Surrogate-model predictions for known or invented materials (not first-principles results).

## Ga2 N4 Sr1 Zn2 [Cm, no. 8]
ML-r²SCAN+rVV10 results
modulus of elasticity in shear: 81 GPa

## Cd4ZnS5 [R3m], Ho on Cd's site, in the growth that favours it most
ML-r²SCAN with HSE06 band edges results
remark: further charges may be stable
midgap formation energy: 0.31 eV

## F8 In1 Na5 [I4̄m2, no. 119]
ML-HSE06 results
predicted band gap E_g: 7.14 eV

## Cu3TiSe4 [P-43m], (100) surface
ML-r2SCAN results
OH adsorption energy (r2SCAN): 0.44 eV

## Au3 Cu4 Si1 Ti1 [I4₁/amd, no. 141]
ML-r2SCAN results
predicted band gap E_g: 0.00 eV

## Pb1 Pd2 Sm1 [Pmma, no. 51], (001)-oriented surface
an ML model of the study of adsorption in HSE06 (starting from r²SCAN's structures) results
HSE06 adsorption energy of F: -1.39 eV

## Nb5Mo [Cmmm]
ML-r2SCAN results
predicted band gap E_g: 0.00 eV

## Co1 O4 Y2 [Fd3̄m, no. 227]
ML-HSE06 results
electronic contribution to the dielectric constant: 3.74

## In2 Se3 [Cc, no. 9], substitutional Ti impurity at the In site, in the growth regime where the defect forms most readily
ML-r²SCAN with HSE06 band edges results
remark: further charges may be stable
midgap formation energy: 0.84 eV

## Ir5 Mn15 Si4 Y24 [Cmmm, no. 65]
ML-r2SCAN results
plasma frequency: 1.39 eV

## amorphous Si64Ge10S26
ML-r2SCAN results
remark: a learned potential made the glass
static relative permittivity: 12.0

## Pd1 S4 W1 [Amm2, no. 38], substitutional Ti impurity at the W site
ML-HSE06 results
remark: further charges may be stable
trap level E_t − E_v (0/−1): 0.36 eV

## a-P₀.₇₁B₀.₂₉ (1.981 g/cc)
ML-r²SCAN+rVV10 results
remark: a learned potential made the glass
Young's modulus E: 80 GPa

## Hf1 Ru1 Zn1 [Cmcm, no. 63]
ML-r2SCAN results
heat of formation: -0.50 eV/atom

## Ca7PSi2N9 [P21/m]
ML-r2SCAN results
effective mass (holes): 1.52 mₑ

## ZnNb3Se6 [P6322], Se migration by the vacancy mechanism, path: the easiest
ML-r²SCAN on a learned potential's paths results
migration barrier: 1.54 eV

## La1 Ru1 Zn1 [P6̄2m, no. 189]
ML-r2SCAN results
K_0: 90 GPa

## FeLu2SnO6 [P1]
ML-r²SCAN+U results
effective mass (holes): 25.0 mₑ

## Ge1 Na2 S4 Zn1 [Pc, no. 7]
ML-r²SCAN, quasi-harmonic to first order results
mean linear thermal expansion coefficient at 300 K from r2SCAN: 13.9 ×10⁻⁶ K⁻¹

## Ac2 Mn6 O9 Se6 Sm4 [P2₁, no. 4], (100)-oriented surface, from the bulk band edges
ML-r2SCAN results
remark: 4f levels left out
ionisation energy: 4.20 eV

## AgO_x-inserted amorphous SiO₂/HfO₂
ML-r2SCAN results
remark: a learned potential made the glass; this method failed a lab check; the HfO2 is largely crystalline
change in threshold voltage: -0.945 V

## Zn0.875Mg0.125S0.0625Te0.9375/Al0.1875Ga0.8125Sb on ZnTe(001)
ML-HSE06 + spin-orbit coupling results
remark: this method failed a lab check
barrier height for electrons going from the first layer to the second layer: -0.35 eV

## Ag2 Cs2 Nb3 Pd1 W12 [R3̄m, no. 166]
ML-r²SCAN+rVV10 results
K_0: 88 GPa

## Be1 Cd3 Se4 [P4̄3m, no. 215], (210)-oriented surface, from the bulk band edges
ML-HSE06 results
ionisation energy: 6.33 eV

## AlGaAs (Al content 12.5%)/SiGe (Ge content 37.5%) heterojunction, coherently strained to (110)-oriented Si₀.₅Ge₀.₅
ML-HSE06 + spin-orbit coupling results
remark: this method failed a lab check
barrier height for holes going from the first layer to the second layer: -0.03 eV

## In₀.₃₇₅Ga₀.₆₂₅As₀.₈₇₅Sb₀.₁₂₅/GaAsSb (Sb content 56.25%) heterojunction, coherently strained to (001)-oriented InP
ML-HSE06 + spin-orbit coupling results
remark: this method failed a lab check
barrier height for holes going from the first layer to the second layer: -0.27 eV

## ordered W₀.₂₅Mo₀.₇₅O₂ [C2/m, no. 12]
ML-r²SCAN+U results
K_0: 228 GPa

## Pd2PtAl [I4/mcm]
ML-LDA results
modulus of elasticity in shear: 68 GPa

## Ca2 Cu1 Ga5 Sr4 Zn6 [R3̄m, no. 166]
ML-r2SCAN results
heat of formation: -0.36 eV/atom

## TaNi2Ga on CdS(10-10)
ML-r2SCAN results
interface energy per unit area: 0.62 J m⁻²

## a-Si₀.₆₂Al₀.₂Ta₀.₁₈O₁.₉₉
ML-r2SCAN results
remark: a learned potential made the glass
ΔE_f: -2.94 eV/atom

## Cu1 Ir2 Ru1 [P3̄m1, no. 164]
ML-r2SCAN results
predicted band gap E_g: 0.00 eV